1. V3B2 on c-BN(110): ML-r2SCAN with HSE06 band edges (remark: this method failed a lab check) Φ_Bp 2.7 eV
2. Zn on F-terminated diamond(111): ML-r2SCAN with HSE06 band edges (remark: this method failed a lab check) Φ_Bp 4.4 eV
3. F-terminated diamond(110) covered by TiCr2: ML-r2SCAN with HSE06 band edges (remark: this method failed a lab check) Φ_Bp 4.4 eV
4. Si(110) covered by Pd2Ga, with interfacial Ge: ML-r2SCAN with HSE06 band edges (remark: this method failed a lab check) Φ_Bp 0.5 eV
5. Si(110) covered by Hf5Si3, with interfacial Sc: ML-r2SCAN with HSE06 band edges (remark: this method failed a lab check) Φ_Bp 0.8 eV
6. 3C-SiC(001) covered by Rh2Sn: ML-r2SCAN with HSE06 band edges (remark: this method failed a lab check) Φ_Bp 1.4 eV
7. diamond(110) covered by PtCoO2: ML-r2SCAN with HSE06 band edges (remark: this method failed a lab check) Φ_Bp 1.4 eV
8. InAlP2(001) covered by YGa: ML-r2SCAN with HSE06 band edges (remark: this method failed a lab check) Φ_Bp 1.5 eV
9. Cd2SeTe(110) covered by La2Ni3: ML-r2SCAN with HSE06 band edges (remark: this method failed a lab check) Φ_Bp 1.5 eV
10. RhSb on Cd2SeTe(001): ML-r2SCAN with HSE06 band edges (remark: this method failed a lab check) Φ_Bp 0.9 eV
11. 4H-SiC(000-1) covered by PtIn2: ML-r2SCAN with HSE06 band edges (remark: this method failed a lab check) Φ_Bp 1.6 eV
12. GaN(10-10) covered by Sc5Si3: ML-r2SCAN with HSE06 band edges (remark: this method failed a lab check) Φ_Bp 2.4 eV
13. ZrCu5 on β-Ga2O3(-201): ML-r2SCAN with HSE06 band edges (remark: this method failed a lab check) Φ_Bp 4.4 eV
14. Ge(110) covered by NiSi2: ML-r2SCAN with HSE06 band edges (remark: this method failed a lab check) Φ_Bp 0.1 eV
15. AlSb(001) covered by AuCu: ML-r2SCAN with HSE06 band edges (remark: this method failed a lab check) Φ_Bp 0.6 eV
16. NiAl on ZnO(10-10): ML-r2SCAN with HSE06 band edges (remark: this method failed a lab check) Φ_Bp 2.7 eV
17. AlGaSb2(110) covered by ScGa: ML-r2SCAN with HSE06 band edges (remark: this method failed a lab check) Φ_Bp 0.5 eV
18. 4H-SiC(0001) covered by PdTe: ML-r2SCAN with HSE06 band edges (remark: this method failed a lab check) Φ_Bp 2.0 eV
19. Si(110) covered by V3Ir, with interfacial Sc: ML-r2SCAN with HSE06 band edges (remark: this method failed a lab check) Φ_Bp 0.7 eV
20. V2C on CdSe(10-10): ML-r2SCAN with HSE06 band edges (remark: this method failed a lab check) Φ_Bp 1.6 eV
21. ZnO(10-10) covered by RuO2: ML-r2SCAN with HSE06 band edges (remark: this method failed a lab check) Φ_Bp 1.5 eV
22. Si(001) covered by ZrCu5, with interfacial Ir: ML-r2SCAN with HSE06 band edges (remark: this method failed a lab check) Φ_Bp 0.7 eV
23. AlGaN2(0001) covered by ScRe2: ML-r2SCAN with HSE06 band edges (remark: this method failed a lab check) Φ_Bp 3.2 eV
24. AlN(000-1) covered by CoAl: ML-r2SCAN with HSE06 band edges (remark: this method failed a lab check) Φ_Bp 3.6 eV